Nb3Ir on GaN(000-1) / ML-r2SCAN with HSE06 band edges (remark: this method failed a lab check) / E_c − E_F at the interface 0.92 eV
SrVO3/c-BN (110) stack / ML-r2SCAN with HSE06 band edges (remark: this method failed a lab check) / E_c − E_F at the interface 3.57 eV
MoN/Si (001) stack, with B segregation / ML-r2SCAN with HSE06 band edges (remark: this method failed a lab check) / E_c − E_F at the interface 0.60 eV
HfSn on N-terminated diamond(001) / ML-r2SCAN with HSE06 band edges (remark: this method failed a lab check) / E_c − E_F at the interface 3.36 eV
ZrGa2/ZnO (10-10) stack / ML-r2SCAN with HSE06 band edges (remark: this method failed a lab check) / E_c − E_F at the interface -0.37 eV
Ti3Ga/InGaAs2 (001) stack / ML-r2SCAN with HSE06 band edges (remark: this method failed a lab check) / E_c − E_F at the interface -0.13 eV
ScNi2Ga on 6H-SiC(000-1) / ML-r2SCAN with HSE06 band edges (remark: this method failed a lab check) / E_c − E_F at the interface 0.85 eV
TaAl3/β-Ga2O3 (001) stack / ML-r2SCAN with HSE06 band edges (remark: this method failed a lab check) / E_c − E_F at the interface -0.13 eV
FeB4 on c-BN(001) / ML-r2SCAN with HSE06 band edges (remark: this method failed a lab check) / E_c − E_F at the interface 2.92 eV
Zr5Si3/N-terminated diamond (110) stack / ML-r2SCAN with HSE06 band edges (remark: this method failed a lab check) / E_c − E_F at the interface 2.70 eV
LaGe/BP (001) stack / ML-r2SCAN with HSE06 band edges (remark: this method failed a lab check) / E_c − E_F at the interface 0.91 eV
CuGa2 on Si(001), with segregated Ge / ML-r2SCAN with HSE06 band edges (remark: this method failed a lab check) / E_c − E_F at the interface 0.54 eV